Surrogate-model predictions

Calculations on a gold-vacancy complex in cubic diamond (carbon) with ML-HSE06 hybrid DFT (remark: shallow levels aren't counted) yield a double acceptor level (-/2-) above E_v of 3.67 eV. Calculations on a gallium-on-aluminum substitution paired with manganese in an interstitial position in theta-aluminium oxide with ML-predicted HSE06 hybrid DFT (remark: shallow levels aren't counted) yield a triple donor level (3+/2+) above E_v of 1.12 eV. With ML-estimated HSE06 hybrid DFT, we obtain for an iron-on-gallium substitution paired with nitrogen in an interstitial position in β-gallia (space group C2/m) (remark: shallow levels aren't counted) a triple donor level (3+/2+) above E_v of 0.13 eV. Calculations on a carbon-on-phosphorus substitution paired with manganese in an interstitial position in gallium(III) phosphide with ML-estimated HSE06 hybrid DFT (remark: shallow levels aren't counted) yield an acceptor level (0/-) above E_v of 1.8 eV. Calculations on a gallium-on-titanium substitution paired with antisite strontium on the oxygen sublattice in tetragonal strontium titanium oxide (space group I4/mcm) with surrogate HSE06 hybrid DFT (remark: shallow levels aren't counted) yield a transition level (5+/4+) above E_v of 0.94 eV. Calculations on C on Si's site next to Mo on C's site in 4H-SiC (space group P63mc) with ML-predicted HSE06 hybrid DFT (remark: shallow levels aren't counted) yield an acceptor level (0/-) above E_v of 3 eV. Calculations on Sc on Hf's site next to interstitial K in HfO2 (space group Pca21) with ML-predicted HSE06 hybrid DFT (remark: shallow levels aren't counted) yield a transition level (0/2-) above E_v of 5.83 eV. With ML-HSE06 hybrid DFT, we obtain for a phosphorus-on-silicon substitution paired with lithium in an interstitial position in quartz (silicon dioxide) (space group P3_221) (remark: shallow levels aren't counted) a transition level (2+/0) above E_v of 4.31 eV. With ML-HSE06 hybrid DFT, we obtain for Mn on Zr's site next to N on O's site in monoclinic ZrO2 (space group P21/c) (remark: shallow levels aren't counted) a triple donor level (3+/2+) above E_v of 1.41 eV. Calculations on a tellurium substitutional paired with a zirconium substitutional in elemental silicon with ML-HSE06 hybrid DFT (remark: shallow levels aren't counted) yield a donor level (+/0) above E_v of 0.87 eV. With ML-HSE06 hybrid DFT, we obtain for a gallium-on-aluminum substitution paired with fluorine in an interstitial position in aluminium arsenide (remark: shallow levels aren't counted) a transition level (+/-) above E_v of 0.56 eV. Calculations on a carbon-on-silicon substitution paired with a lutetium-on-silicon substitution in β-trisilicon tetranitride with estimated HSE06 hybrid DFT (remark: shallow levels aren't counted) yield a double acceptor level (-/2-) above E_v of 4.46 eV.